Machine-learning estimates, not calculations

## cubic TiRu(110) covered by bcc Mo(110)
ML-r²SCAN+rVV10 results
work of separation W$_{sep}$: 6.05 J m⁻²

## orthorhombic Mo$_2$C(101) covered by antifluorite Rh$_2$P(111)
ML-r²SCAN+rVV10 results
work of separation W$_{sep}$: 3.85 J m⁻²

## orthorhombic ScAlO$_3$(100) covered by cubic BeS(100)
ML-r²SCAN+rVV10 results
work of separation W$_{sep}$: 1.61 J m⁻²

## cubic PbTe(110) covered by hexagonal BeO(11$\bar{2}$0)
ML-r²SCAN+rVV10 results
work of separation W$_{sep}$: 0.41 J m⁻²

## Pa-3 MgSe2(100) on P63/m PrBr3(11-20)
ML-r²SCAN+rVV10 results
work of separation W$_{sep}$: 0.22 J m⁻²

## Pbcn Mo2C(101) on I4/mmm MoSi2(101)
ML-r²SCAN+rVV10 results
work of separation W$_{sep}$: 4.05 J m⁻²

## P6/mmm YbSi2(11-20) on P4/nmm LaOF(101)
ML-r²SCAN+rVV10 results
remark: this method failed a lab check: work of separation
work of separation W$_{sep}$: 1.18 J m⁻²

## cubic Co$_2$MnSi(110) covered by NiAs-type RhTe(10$\bar{1}$0)
ML-r²SCAN+rVV10 results
work of separation W$_{sep}$: 2.36 J m⁻²

## hexagonal Be(0001) covered by cubic LuPd(110)
ML-r²SCAN+rVV10 results
work of separation W$_{sep}$: 2.88 J m⁻²

## P6/mmm YB2(10-11) on Fm-3m ZrC(100)
ML-r²SCAN+rVV10 results
work of separation W$_{sep}$: 2.28 J m⁻²

## rhombohedral AgInO$_2$(01$\bar{1}$2) covered by cubic SiC$_2$N$_4$(100)
ML-r²SCAN+rVV10 results
work of separation W$_{sep}$: 0.94 J m⁻²

## Pm-3m ScPt(111) on P4/mbm Hf3Ge2(111)
ML-r²SCAN+rVV10 results
work of separation W$_{sep}$: 3.5 J m⁻²

## orthorhombic Ag$_3$Sn(100) covered by 413 MAX phase AlTi$_4$N$_3$(0001)
ML-r²SCAN+rVV10 results
work of separation W$_{sep}$: 3.61 J m⁻²

## I4/mcm Ta2Ni(110) on P63/mmc Be(10-10)
ML-r²SCAN+rVV10 results
work of separation W$_{sep}$: 4.46 J m⁻²

## rhombohedral Ni$_3$Se$_2$(10$\bar{1}$1) covered by tetragonal TiGa$_3$(001)
ML-r²SCAN+rVV10 results
work of separation W$_{sep}$: 1.97 J m⁻²

## cubic ScSe(100) covered by tetragonal Pd$_4$Se(100)
ML-r²SCAN+rVV10 results
work of separation W$_{sep}$: 2.77 J m⁻²

## CoSi(110)/Pd(001) interface
ML-r²SCAN+rVV10 results
remark: this method has passed no lab check, and failed one on pairs that react
work of separation W$_{sep}$: 3.92 J m⁻²

## hexagonal TaB$_2$(10$\bar{1}$2) covered by tetragonal MoSi$_2$(001)
ML-r²SCAN+rVV10 results
work of separation W$_{sep}$: 3.91 J m⁻²

## hexagonal Zr(10$\bar{1}$0) covered by rhombohedral NiS(10$\bar{1}$1)
ML-r²SCAN+rVV10 results
work of separation W$_{sep}$: 4.3 J m⁻²

## Fm-3m Cu(110) on F-43m ErNiSb(110)
ML-r²SCAN+rVV10 results
remark: this method failed a lab check: work of separation
work of separation W$_{sep}$: 2.66 J m⁻²

## R-3m AgInO2(01-12) on Aea2 Si2CN4(100)
ML-r²SCAN+rVV10 results
work of separation W$_{sep}$: 1.37 J m⁻²

## P63/mcm Ta5N6(0001) on Cmcm SrSn(010)
ML-r²SCAN+rVV10 results
work of separation W$_{sep}$: 1.91 J m⁻²

## tetragonal MoSi$_2$(110) covered by trigonal TiTe$_2$(0001)
ML-r²SCAN+rVV10 results
work of separation W$_{sep}$: 1.02 J m⁻²

## P4/n SrBr2(001) on I41/a CaWO4(001)
ML-r²SCAN+rVV10 results
work of separation W$_{sep}$: 0.54 J m⁻²